Approximate values from a learned model for known or invented materials:

formula & symmetry & method & bulk modulus B$_{0}$ [GPa] \\
\hline
BaAc7Mo8Pd4O28 & Pca21 & ML-r2SCAN meta-GGA & 163 \\
LiAl2TaN4 & R-3m & ML-r2SCAN meta-GGA & 179 \\
In$_{2}$VTe$_{4}$ & R$\bar{3}$m, #166 & ML-r2SCAN+rVV10 & 28.6 \\
Na$_{3}$GaBr$_{6}$ & C2/m, #12 & ML-r2SCAN meta-GGA & 16.5 \\
PdHf$_{7}$O$_{16}$ & P1, #1 & ML-r2SCAN meta-GGA & 205 \\
ZnCo$_{2}$S$_{3}$ & Cc, #9 & ML-r2SCAN meta-GGA & 78 \\
SrGa$_{2}$Se$_{2}$S$_{2}$ & Fddd, #70 & ML-r2SCAN meta-GGA & 38.1 \\
Pd$_{5}$ZnIn$_{4}$ & P4/mmm, #123 & ML-r2SCAN meta-GGA & 138 \\
Y$_{4}$Ga$_{12}$Al & P$\bar{6}$2m, #189 & ML-r2SCAN meta-GGA & 77 \\
ScNiSiN & Immm & ML-r2SCAN meta-GGA & 180 \\
Ca$_{2}$Zn$_{6}$In & P$\bar{3}$m1, #164 & ML-r2SCAN meta-GGA & 58 \\
C$_{7}$H$_{6}$FNS & P$\bar{1}$, #2 & ML-r2SCAN+rVV10 & 12.2 \\
Ba$_{4}$SrCaO$_{6}$ & P6$_{3}$/mcm, #193 & ML-r2SCAN meta-GGA & 79 \\
ScRuSn2 & I4/mmm & ML-r2SCAN meta-GGA & 103 \\
Cs$_{2}$Mg$_{2}$ZnCd$_{4}$SeS$_{7}$ & P2$_{1}$, #4 & ML-r2SCAN+rVV10 & 38.7 \\
Ca$_{4}$MgSi$_{2}$N$_{6}$ & Fddd, #70 & ML-r2SCAN+rVV10 & 110 \\